# Neural-network predictions for possibly hypothetical materials (not calculations)

Calculations on amorphous niobium scandium gallium oxide (Sc/(Nb+Sc+Ga) = 0.21, Ga/(Nb+Sc+Ga) = 0.18) with ML-r²SCAN+rVV10 (remark: a learned potential made the glass) yield an E_form of -2.9 eV per atom.

Calculations on amorphous S-H (3 at.% H, balance S, density 2.249 g/cm³) with ML-r²SCAN+rVV10 (remark: a learned potential made the glass) yield an E_form of 0.2 eV per atom.

Calculations on amorphous HfLaYON (21.7 at.% Hf, 12.7 at.% La, 6.5 at.% Y, 33.1 at.% O and 26 at.% N) with ML-r²SCAN+rVV10 (remark: a learned potential made the glass) yield an E_form of -2.8 eV per atom.

With ML-r²SCAN+rVV10, we obtain for amorphous P-Ni (17 at.% Ni, balance P, density 2.523 g/cm³) (remark: a learned potential made the glass) an E_form of 0.0 eV per atom.

Calculations on amorphous Si17Ag30Ga53 with ML-r²SCAN+rVV10 (remark: a learned potential made the glass) yield an E_form of 0.2 eV per atom.

Calculations on amorphous Se-Sb-Ge (18 at.% Sb and 12 at.% Ge, balance Se) with ML-r²SCAN+rVV10 (remark: a learned potential made the glass) yield an E_form of -0.1 eV per atom.

With ML-r²SCAN+rVV10, we obtain for amorphous hafnium aluminum silicon oxide (Al/(Hf+Al+Si) = 0.22, Si/(Hf+Al+Si) = 0.08) (remark: a learned potential made the glass) an E_form of -3.6 eV per atom.

With ML-r²SCAN+rVV10, we obtain for amorphous Ge-In-Te (36 at.% In and 27 at.% Te, balance Ge) (remark: a learned potential made the glass) an E_form of -0.1 eV per atom.

With ML-DFT-r2SCAN, we obtain for amorphous Co36Fe38B26 (remark: a learned potential made the glass) an E_form of 0.0 eV per atom.

With ML-DFT-r2SCAN, we obtain for amorphous Co50Fe17Nb18Al15 (remark: a learned potential made the glass) an E_form of 0.0 eV per atom.

Calculations on amorphous Si-Hf-O (cation ratio Si:Hf = 64:36) with ML-r²SCAN+rVV10 (remark: a learned potential made the glass) yield an E_form of -3.2 eV per atom.

With ML-DFT-r2SCAN, we obtain for amorphous Ni-B-Ta (26 at.% B and 16 at.% Ta, balance Ni) (remark: a learned potential made the glass) an E_form of -0.2 eV per atom.

With ML-r²SCAN+rVV10, we obtain for amorphous In71W21Sr8 oxide (remark: a learned potential made the glass) an E_form of -2.0 eV per atom.

With ML-r²SCAN+rVV10, we obtain for amorphous Ge-Si-O (cation ratio Ge:Si = 68:32) (remark: a learned potential made the glass) an E_form of -2.1 eV per atom.

With ML-DFT-r2SCAN, we obtain for amorphous Co63Y37 (remark: a learned potential made the glass) an E_form of 0.0 eV per atom.

Calculations on amorphous BiSiON (26.3 at.% Bi, 16.1 at.% Si, 29.4 at.% O and 28.2 at.% N) with ML-r²SCAN+rVV10 (remark: a learned potential made the glass) yield an E_form of -1.3 eV per atom.